Predictions of a model fitted to DFT for real and hypothetical materials:

compound  symmetry  theory  remark  magnitude of the spin polarization at the Fermi level [%]
monoclinic Ho₂FeTe₄  P2₁/m, No. 11  ML-r2SCAN+rVV10  4f moments left out  1
orthorhombic Li₃Mn₁₆Ga₃Si₄  Pmmm, No. 47  ML-DFT-r2SCAN  -  1